Learned estimates of DFT results for possibly hypothetical materials (not simulated directly)

compound; space group; system; method; energy of formation [eV]
Ti5ZnSn3; P63/mcm; neutral Ti vacancy, Ti-rich; ML-DFT (r2SCAN); 1.54
Ni1 Sn6 Tm2; Cmmm, No. 65; neutral v_Ni defect, Ni-rich; ML-DFT (r2SCAN); 1.24
Au3 Ba3 Mo1; Imm2, No. 44; neutral v_Mo defect, Mo-rich; ML-DFT (r2SCAN); 0.19
Ag1 C1 Nd3; P-3m1, No. 164; neutral v_C defect, C-rich; ML-DFT (r2SCAN); 0.78
C4H4CoN2O6V2; C2/c, No. 15; neutral Va_H defect, H-rich; ML-DFT (r2SCAN); 1.98
Mg1 O1 S1 Sr1; Cmcm, No. 63; neutral v_Mg defect, Mg-rich; ML-DFT (r2SCAN); 6.29
Nb1 O6 Rb1 Te1; Ima2, No. 46; neutral v_O defect, O-rich; ML-hybrid DFT (HSE06); 2.27
Ac1 Al2 N3; Cmc21, No. 36; neutral v_N defect, N-rich; ML-DFT (r2SCAN); 4.55
Co1 N3 Sn2; P2/c, No. 13; neutral v_N defect, N-rich; ML-DFT (r2SCAN); 0.35
As1 Cu1 Te1; Pnma, No. 62; neutral v_Te defect, Te-rich; ML-DFT (r2SCAN); 1.60
Cr1 O3 Pt1 Zn1; Cm, No. 8; neutral v_O defect, O-rich; ML-r2SCAN+U; 3.82
Cu1 Ga5 Sc3; P-62m, No. 189; neutral v_Cu defect, Cu-rich; ML-DFT (r2SCAN); 1.03
Ag1 K1 O1; Cmcm, No. 63; neutral v_O defect, O-rich; ML-DFT (r2SCAN); 2.88
Ce2Al7; Imma; neutral Ce vacancy, Ce-rich; ML-DFT (r2SCAN); 3.14
Hf1 Mn1 O6 V2; P1, No. 1; neutral Va_Hf defect, Hf-rich; ML-r2SCAN+U; 7.37
Au1 Hf2; P63/mmc, No. 194; neutral v_Hf defect, Hf-rich; ML-DFT (r2SCAN); 1.82
Zr4AgC3; P63/mmc; neutral C vacancy, C-rich; ML-DFT (r2SCAN); 2.26
Mo1 Sc1 Si1; Pnma, No. 62; neutral v_Mo defect, Mo-rich; ML-DFT (r2SCAN); 2.53
silicon disulfide; P42/nmc, No. 137; neutral v_S defect, S-rich; ML-r2SCAN+rVV10; 2.19
Ba4 Br1 Ir4 Se1 Sr4; P3m1, No. 156; neutral v_Sr defect, Sr-rich; ML-r2SCAN+rVV10; 2.15
Li1 N2 Ru7; R3m, No. 160; neutral v_Ru defect, Ru-rich; ML-DFT (r2SCAN); 1.42
TiTa3S6; P6322; neutral Ta vacancy, Ta-rich; ML-r2SCAN+rVV10; 4.41
Sc2OsIr; Fm-3m; neutral Ir vacancy, Ir-rich; ML-DFT (r2SCAN); 2.48
Hg1 P1 Se1; P21/c, No. 14; neutral v_Se defect, Se-rich; ML-DFT (r2SCAN); 1.20
titanium(IV) nitride; I-43d, No. 220; neutral v_Ti defect, Ti-rich; ML-DFT (r2SCAN); 6.72
MoO2; P63/mmc; neutral O vacancy, O-rich; ML-HSE06+D3; 4.32
Fe1 Ir2 Ni2; R-3m, No. 166; neutral v_Ni defect, Ni-rich; ML-DFT (r2SCAN); 1.49
Cd1 Mg1 O6 Ti2; R3, No. 146; neutral v_O defect, O-rich; ML-DFT (r2SCAN); 4.91
Be1 Mo5 N16 Sr3 Zn7; P3m1, No. 156; neutral v_N defect, N-rich; ML-DFT (r2SCAN); 1.66
K5 La1 Se10 Sn4; C2/m, No. 12; neutral v_Se defect, Se-rich; ML-r2SCAN+rVV10; 1.49
Cu2 Sn1 Te3; Imm2, No. 44; neutral v_Sn defect, Sn-rich; ML-r2SCAN+rVV10; 1.28
Al4 C5 Sc2; R-3m, No. 166; neutral v_C defect, C-rich; ML-DFT (r2SCAN); -0.22